{"formula": "W23Rh48Ge", "sg": "Pm", "xc": "ML-r2SCAN", "optical reflectivity R at 450 nm [%]": 62.4}
{"formula": "Al4Zn5Ag4SnAu14", "sg": "P-1", "xc": "ML-r2SCAN", "optical reflectivity R at 450 nm [%]": 70.5}
{"formula": "ErCoB", "sg": "P4/nmm", "xc": "ML-r2SCAN", "optical reflectivity R at 450 nm [%]": 39.5}
{"formula": "Cu2Ag3In4Al", "sg": "P-4m2", "xc": "ML-r2SCAN", "optical reflectivity R at 450 nm [%]": 72.7}